Estimated by a model fitted to DFT

We ran ML-predicted r2SCAN+rVV10 on LaOCl(001) covered by Re(0001) (remark: this method failed a lab check: a work of adhesion's change between two substrates) and found that its work of separation is 0.62 J/m². We ran ML-predicted r2SCAN+rVV10 on a tetragonal TiAl(001)/cubic Si(110) stack (remark: this method failed a lab check: work of separation) and found that its work of separation is 4.37 J/m². We ran ML-predicted r2SCAN+rVV10 on a hexagonal HfB2(11-20)/monoclinic Cu6Sn5(001) stack and found that its work of separation is 3.39 J/m². We ran ML-predicted r2SCAN+rVV10 on a hexagonal Mg(10-10)/rock-salt ThGe(100) stack and found that its work of separation is 1.44 J/m². We ran ML-predicted r2SCAN+rVV10 on a hexagonal WC(10-10)/cubic V3Si(100) stack and found that its work of separation is 5.33 J/m². We ran ML-predicted r2SCAN+rVV10 on a monoclinic Ni3Sn4(100)/rhombohedral NdAlO3(01-12) stack (remark: this method failed a lab check: work of separation) and found that its work of separation is 1.45 J/m². We ran ML-predicted r2SCAN+rVV10 on Pm-3n W(100) on Fm-3m LiCl(100) (remark: this method failed a lab check: work of separation) and found that its work of separation is 0.92 J/m². When a hexagonal NiSb(10-11)/tetragonal NbPd3(001) stack is calculated with ML-predicted r2SCAN+rVV10, the work of separation is 3.75 J/m². We ran ML-predicted r2SCAN+rVV10 on a hexagonal Tm(10-11)/trigonal Ta2C(0001) stack and found that its work of separation is 3.48 J/m². We ran ML-predicted r2SCAN+rVV10 on a hexagonal WC(11-20)/FeSi-type PdGa(110) stack and found that its work of separation is 3.5 J/m². When a hexagonal WB2(0001)/hexagonal AlN(0001)A stack is calculated with ML-predicted r2SCAN+rVV10 (remark: this method failed a lab check: work of separation), the work of separation is 4.48 J/m². When ZrSiO4(101) covered by Li(110) is calculated with ML-predicted r2SCAN+rVV10 (remark: this method failed a lab check: a work of adhesion's change between two substrates), the work of separation is 1.94 J/m². We ran ML-predicted r2SCAN+rVV10 on a body-centered cubic W(100)/rhombohedral PtTe(0001) stack and found that its work of separation is 2.48 J/m². We ran ML-predicted r2SCAN+rVV10 on a hexagonal WC(11-20)/cubic LaSn3(111) stack and found that its work of separation is 2.75 J/m². When Sr(111) on RhSi(110) (FeSi structure) is calculated with ML-predicted r2SCAN+rVV10 (remark: this method has passed no lab check, and failed one on pairs that react), the work of separation is 2.22 J/m². When an orthorhombic PdGe(011)/cubic NaBr(110) stack is calculated with ML-predicted r2SCAN+rVV10 (remark: this method failed a lab check: work of separation), the work of separation is 0.37 J/m².